# Estimates from a network trained on simulations for real and hypothetical materials

With ML-HSE06 hybrid DFT, we obtain for Ag₂SrO₂ (P3̄m1) a reflectance R (hν < E_g) of 0.141.